## S₅SiY₂ (P2₁/c)
ML-r²SCAN and r²SCAN+rVV10 results
ε(0): 14.5

## Rb2LiYF6 (Fm-3m)
ML-r²SCANh results
ε(0): 9.3

## LiGaO2 (R-3m)
ML-r²SCANh results
ε(0): 15.1

## Ba3MnO4 (I4/mmm)
ML-r²SCAN+U and HSE06 results
ε(0): 41.5

## LiO₁₁Pb₂Si₃Ta (I4/mmm)
ML-r²SCANh results
ε(0): 23.5

## C₁₀H₁₀F₂S₂ (P1̄)
ML-r²SCAN and r²SCAN+rVV10 results
ε(0): 3.78

## Li₄Se₈Sn₃ (R3̄m)
ML-r²SCAN and PBEsol+U results
ε(0): 19.9

## TlGaO3 (R-3)
ML-r2SCAN meta-GGA results
ε(0): 18.5

## KNaGeO3 (Pna21)
ML-r2SCAN meta-GGA results
ε(0): 7.2

## BaCaDy4O8 (Pmc21)
ML-PBE0 results
ε(0): 20.7

## BaMg2CrB4O12 (Cmcm)
ML-r2SCAN meta-GGA results
ε(0): 10.6

## Gd2W2O9 (Pbcn)
ML-r²SCAN0 results
ε(0): 18.0

## H₃Ho₂RbS₈Y₂ (Cmcm)
ML-r2SCAN meta-GGA results
ε(0): 10.7

## Al₂BaH₆O₉Sn₂ (P6₃/mmc)
ML-r²SCAN+U and HSE06 results
ε(0): 10.2

## B₂S₃ (P2₁/c)
ML-r²SCAN and r²SCAN+rVV10 results
ε(0): 5.07

## ordered Zn₀.₅Cd₀.₅O₂ (Pa3̄)
ML-HSE06 hybrid DFT results
ε(0): 9.8

## Ca₅MnO₆ (C2/m)
ML-r²SCAN and HSE06 results
ε(0): 19.3

## AlMgPS (R3m)
ML-HSEsol results
ε(0): 7.8

## F₁₂ORb₂Zr₃ (R3̄m)
ML-r2SCAN meta-GGA results
ε(0): 10.1

## Ba₂KS₅Sb (I4/mcm)
ML-r²SCAN and r²SCAN+rVV10 results
ε(0): 14.9

## YScO3 (Pnma)
ML-r2SCAN meta-GGA results
ε(0): 26.3

## Ca₂NbNdO₆ (C2/m)
ML-r2SCAN meta-GGA results
ε(0): 37.3

## Ag₂Cd₂Se₅Zr (C2/m)
ML-r²SCAN and r²SCAN+rVV10 results
ε(0): 48.4

## LaInTeO6 (C2)
ML-r2SCAN meta-GGA results
ε(0): 13.3

## Fe₃Mn₃O₉ScSr (P2₁/c)
ML-r²SCAN+U and HSE06 results
ε(0): 18.6

## Na2Co5O10 (P-1)
ML-r²SCAN+U and HSE06 results
ε(0): 10.0

## Rb2Fe3F8 (P-1)
ML-r²SCAN+U+rVV10 and HSE06 results
ε(0): 6.7

## C₁₂H₁₀BiI₃N₂ (Pca2₁)
ML-r2SCAN meta-GGA results
ε(0): 6.33

## Al₄CuInS₈ (R3m)
ML-r²SCAN and r²SCAN+rVV10 results
ε(0): 11.1

## Ca₂O₈Sn₃ (C2/m)
ML-r2SCAN meta-GGA results
ε(0): 9.1

## NiO₂₄P₆Sb₃ (R3)
ML-r²SCAN+U, with HSE06's ε∞ results
ε(0): 7.3

## GaLaO₂S (P4mm)
ML-r2SCAN meta-GGA results
ε(0): 15.8